# Neural-network predictions for possibly hypothetical materials

ML-DFT-HSE06 predicts that Cu2TiO4 (space group No. 15) has an electronic dielectric constant of 5.9.

ML-r2SCAN+rVV10 with HSE06 band edges gives Bi(0001) on SrO(110) (rock salt structure) an electron Schottky barrier of 1.7 eV.

ML-DFT-HSE06 gives Ba2PaRu2Bi4 (space group No. 12) a predicted band gap E_g of 0.0 eV.

ML-DFT-PBEsol gives Cu2SnSb2 (space group No. 194) a shear modulus of 27 GPa.